A fitted model's guesses for real and hypothetical materials (not calculations).

[ML-r2SCAN] Li2CeP2 in P-3m1, No. 164, T = 300 K: isotopically pure lattice thermal conductivity = 10.2 W/(m K)
[ML-r2SCAN] ZnScIn2SiN5 in P21, No. 4, (10-1) facet: ionization energy = 4.87 eV
[ML-r2SCAN with HSE06's shift] melt-quenched amorphous Ca0.46Al0.46Si0.08OxNy (N/(N+O) = 0.17) (remark: a learned potential made the glass; this method failed a lab check): estimated Tauc gap = 4.51 eV
[ML-r2SCAN] BaAg2MoPd in P3m1, No. 156, (10-11) facet: work function = 3.03 eV
[ML-DD-RSH-CAM] Ca4SiN4 in P21/c, Ni on Ca's site (remark: further charges may be stable): transition level above valence band (0/-1) = 2.28 eV
[ML-r2SCAN+rVV10] Sr4Ni7Po in R-3m, No. 166: estimated band gap = 0.00 eV
[ML-r2SCAN+rVV10] amorphous Ge33Sn29Bi28Se10 (remark: a learned potential made the glass): Young's modulus = 41.4 GPa
[ML-r2SCAN+rVV10] Sc2SiBi6As2Se17 in P21/m, No. 11, T = 300 K: isotopically pure lattice thermal conductivity = 0.62 W/(m K)
[ML-r2SCAN] TiAlNb in Fmm2, No. 42: formation energy = -0.30 eV/atom
[ML-r2SCAN] LaTi6Co2 in Immm, No. 71, La_Ti + Ti_La antisite pair, charge: 0: energy to exchange two nearby atoms = 1.53 eV
[ML-r2SCAN] ordered Ba0.5Ca1.5Li2As3 in P3121, No. 152: estimated band gap = 0.22 eV
[ML-r2SCAN] Ti5Ga3S in P63/mcm, No. 193, (10-11) facet: surface energy = 1.91 J/m2